Values estimated by a neural network

We ran ML-DFT-r2SCAN on Ca17Zr2Zn13Ag2 in Cmmm and found that its absorptance averaged over the solar spectrum in the opaque limit is 34.5 %.
We ran ML-DFT-r2SCAN on Si1 W1 in Pnma, #62 and found that its absorptance averaged over the solar spectrum in the opaque limit is 46.0 %.
When Ge5Ir4Pd6S30 in C2/m is calculated with ML-r2SCAN+rVV10, the absorptance averaged over the solar spectrum in the opaque limit is 61.5 %.
When Ag1 Th1 Zn1 in P6_3/mmc, #194 is calculated with ML-DFT-r2SCAN, the absorptance averaged over the solar spectrum in the opaque limit is 31.8 %.
When CoAl2Si in Cmcm is calculated with ML-DFT-r2SCAN, the absorptance averaged over the solar spectrum in the opaque limit is 45.5 %.
When Cu1 Ir1 Y1 in P-62m, #189 is calculated with ML-DFT-r2SCAN, the absorptance averaged over the solar spectrum in the opaque limit is 40.6 %.
We ran ML-DFT-r2SCAN on Ga1 Ni5 Se8 in F-43m, #216 and found that its absorptance averaged over the solar spectrum in the opaque limit is 49.2 %.
When CeMn2Al20 in Fd-3m is calculated with ML-DFT-r2SCAN, the absorptance averaged over the solar spectrum in the opaque limit is 27.3 %.
When Au1 Mg2 Nb1 in P4/mmm, #123 is calculated with ML-DFT-r2SCAN, the absorptance averaged over the solar spectrum in the opaque limit is 38.5 %.
When Pd1 V5 W4 in P4/mmm, #123 is calculated with ML-DFT-r2SCAN, the absorptance averaged over the solar spectrum in the opaque limit is 34.4 %.
We ran ML-DFT-r2SCAN on ScZnGaSi in P-3m1 and found that its absorptance averaged over the solar spectrum in the opaque limit is 40.5 %.
We ran ML-DFT-r2SCAN on C3 Ga4 In2 Sb1 Sc12 Te2 in P3, #143 and found that its absorptance averaged over the solar spectrum in the opaque limit is 50.0 %.
When Hf3 Mg11 Pt6 Zn20 in P4/mmm, #123 is calculated with ML-DFT-r2SCAN, the absorptance averaged over the solar spectrum in the opaque limit is 31.5 %.
We ran ML-DFT-r2SCAN on CoPtCuGa in F-43m and found that its absorptance averaged over the solar spectrum in the opaque limit is 35.1 %.
We ran ML-DFT-r2SCAN on Al5 Cu3 in Cmmm, #65 and found that its absorptance averaged over the solar spectrum in the opaque limit is 21.4 %.
When Al1 Ba6 Rh1 in Amm2, #38 is calculated with ML-r2SCAN+rVV10, the absorptance averaged over the solar spectrum in the opaque limit is 45.3 %.
We ran ML-DFT-r2SCAN on Mg1 O6 Pt1 Ra2 in Fm-3m, #225 and found that its absorptance averaged over the solar spectrum in the opaque limit is 76.4 %.
We ran ML-DFT-r2SCAN on Cu2 Pd6 Zn1 in Fmmm, #69 and found that its absorptance averaged over the solar spectrum in the opaque limit is 31.4 %.
We ran ML-DFT-r2SCAN on Mg1 Ni1 Te4 in P-3m1, #164 and found that its absorptance averaged over the solar spectrum in the opaque limit is 33.9 %.
We ran ML-DFT-r2SCAN on Al4 Cu2 Fe1 in R-3m, #166 and found that its absorptance averaged over the solar spectrum in the opaque limit is 42.5 %.
We ran ML-DFT-r2SCAN on Al9In2Ni in Amm2 and found that its absorptance averaged over the solar spectrum in the opaque limit is 20.1 %.
We ran ML-r2SCAN+rVV10 on Ac8 Ca4 Sc1 Te16 Y3 in C2/m, #12 and found that its absorptance averaged over the solar spectrum in the opaque limit is 60.6 %.
When Sr2La2NbZnIr10 in Immm is calculated with ML-DFT-r2SCAN, the absorptance averaged over the solar spectrum in the opaque limit is 37.6 %.
We ran ML-r2SCAN+rVV10 on Au2 Ba2 Sb3 in C2/m, #12 and found that its absorptance averaged over the solar spectrum in the opaque limit is 49.5 %.